Estimated by a model fitted to DFT

ML-r2SCAN+rVV10 predicts that an I4/mmm Mn<sub>2</sub>Au(001)/R-3m NaInS<sub>2</sub>(10-11) stack (remark: this method failed a lab check: work of separation) has a work of separation W<sub>sep</sub> of 1.4 J/m².
ML-r2SCAN+rVV10 predicts that a P-62m SrP(10-10)/Immm RbO(001) stack has a work of separation W<sub>sep</sub> of 0.2 J/m².
ML-r2SCAN+rVV10 gives a Pbcn Mo<sub>2</sub>C(010)/Pm-3m NiAl(111) stack a work of separation W<sub>sep</sub> of 4.5 J/m².
ML-r2SCAN+rVV10 gives an Aea2 Si<sub>2</sub>CN<sub>4</sub>(100)/Fm-3m Mg<sub>2</sub>Sn(110) stack a work of separation W<sub>sep</sub> of 1.3 J/m².
ML-r2SCAN+rVV10 predicts that R-3 ZnTiO3(10-14) on Ia-3 Y2O3(110) has a work of separation W<sub>sep</sub> of 1.7 J/m².
ML-r2SCAN+rVV10 predicts that a R3c BiFeO<sub>3</sub>(11-20)/P2<sub>1</sub>/m Zn<sub>3</sub>Mo<sub>2</sub>O<sub>9</sub>(001) stack has a work of separation W<sub>sep</sub> of 1 J/m².
ML-r2SCAN+rVV10 predicts that a P6<sub>3</sub>/mmc WS<sub>2</sub>(0001)/R-3m RbNdS<sub>2</sub>(0001) stack has a work of separation W<sub>sep</sub> of 0.2 J/m².
ML-r2SCAN+rVV10 gives a Pm-3m SrTiO<sub>3</sub>(100)/I4/mmm BaO<sub>2</sub>(001) stack a work of separation W<sub>sep</sub> of 1.4 J/m².
ML-r2SCAN+rVV10 gives a film of V₃Ge(100) [Pm-3n] on BaSnF₆(10-10) [R-3] (remark: this method failed a lab check: work of separation) a work of separation W<sub>sep</sub> of 1.1 J/m².
ML-r2SCAN+rVV10 predicts that I4/mmm ZrH2(112) on Pm-3m TmMg(100) has a work of separation W<sub>sep</sub> of 2.2 J/m².
ML-r2SCAN+rVV10 gives a P4<sub>2</sub>/mmc PtS(101)/R-3m NaTmS<sub>2</sub>(10-14) stack a work of separation W<sub>sep</sub> of 0.8 J/m².
ML-r2SCAN+rVV10 predicts that I41/amd ScVO4(100) on P-3m1 PtS2(0001) has a work of separation W<sub>sep</sub> of 0.3 J/m².
ML-r2SCAN+rVV10 gives TiAl(101) in contact with PbO(001) (litharge type) (remark: this method failed a lab check: a work of adhesion's change between two substrates) a work of separation W<sub>sep</sub> of 0.6 J/m².
ML-r2SCAN+rVV10 gives Ga(010) on BN(0001) (layered boron nitride structure) (remark: this method failed its lab check) a work of separation W<sub>sep</sub> of 0.3 J/m².
ML-r2SCAN+rVV10 predicts that an I4/mcm Mo<sub>2</sub>B(211)/Cmme Pb<sub>2</sub>OClF(010) stack (remark: this method failed a lab check: work of separation) has a work of separation W<sub>sep</sub> of 1 J/m².
ML-r2SCAN+rVV10 predicts that a Pbam Ru<sub>5</sub>Si<sub>3</sub>(100)/P-3m1 Sc<sub>2</sub>C(0001) stack has a work of separation W<sub>sep</sub> of 3.9 J/m².
ML-r2SCAN+rVV10 predicts that an Im-3m Mo(110)/Fm-3m RbCl(100) stack (remark: this method failed a lab check: work of separation) has a work of separation W<sub>sep</sub> of 0.3 J/m².
ML-r2SCAN+rVV10 predicts that a P-3m1 Ta<sub>2</sub>C(01-11)/P4<sub>2</sub>/mnm V<sub>8</sub>N(110) stack has a work of separation W<sub>sep</sub> of 4.6 J/m².
ML-r2SCAN+rVV10 gives a P-3m1 Tm<sub>2</sub>O<sub>2</sub>S(0001)/Cmc2<sub>1</sub> Si<sub>2</sub>N<sub>2</sub>O(010) stack a work of separation W<sub>sep</sub> of 2.3 J/m².
ML-r2SCAN+rVV10 predicts that P63/mmc Ti2GaN(0001) on Fm-3m Th(111) has a work of separation W<sub>sep</sub> of 3.1 J/m².
ML-r2SCAN+rVV10 gives a P6<sub>3</sub>/mmc Pm(0001)/Fd-3m ZrMo<sub>2</sub>(111) stack a work of separation W<sub>sep</sub> of 3.4 J/m².
ML-r2SCAN+rVV10 gives a Pm-3m Ti<sub>3</sub>InN(111)/P6<sub>3</sub>/mmc Ru(0001) stack a work of separation W<sub>sep</sub> of 5 J/m².
ML-r2SCAN+rVV10 gives a Pm-3m HoMg(100)/P4<sub>2</sub>/n Nb<sub>3</sub>Si(100) stack a work of separation W<sub>sep</sub> of 3.3 J/m².
ML-r2SCAN+rVV10 gives I4/mcm Ta2B(101) on I4/mcm W2B(101) a work of separation W<sub>sep</sub> of 7.5 J/m².